Formula  Symmetry  System  Theory  Remark  Result
Os₃Ca/a-ZrO₂ interface  -  -  ML-DFT (r2SCAN)  a learned potential made the glass; this method failed a lab check  effective work function (EWF) 3.61 eV
amorphous Zr₁₇.₃Si₁₁.₅Hf₇.₂O₄₈N₁₆  -  -  ML-r2SCAN+rVV10  a learned potential made the glass  formation energy per atom -2.91 eV per atom
lanthanum hafnium oxynitride  Pnma, orthorhombic  -  ML-DFT (r2SCAN)  -  modulus of rigidity 104 GPa
Re₃Se₄F  C2/m, monoclinic  (001) surface plane  ML-r2SCAN+rVV10  -  surface formation energy 0.21 J/m2
KSbO₂  C2/c, monoclinic  -  ML-hybrid DFT (HSE06)  -  ε_∞ 3.42
β-Al₀.₅In₀.₂₅Ga₁.₂₅O₃–β-(Al₀.₂₅Ga₀.₇₅)₂O₃ heterointerface, (001) orientation, at the in-plane lattice constant of β-In₀.₂₅Ga₁.₇₅O₃  -  -  an ML model of a dielectric-dependent hybrid with spin–orbit coupling  this method failed a lab check  VBM of the first layer relative to the second layer 0.02 eV
cubic BAs(110) on orthorhombic ZnGeN₂(010)  -  -  ML-r2SCAN+rVV10 with HSE06 band edges  -  VBM of the film relative to the substrate 2.02 eV
LaHfClF6  P21/m  -  ML-DFT (r2SCAN)  -  ΔE_f -3.92 eV per atom